Calculated results with some random noise added

formula	case	functional	thermodynamic charge transition level (0/-2) from the valence band [eV]
baddeleyite-type HfO2	interstitial H next to interstitial H	approximate HSE06	4.5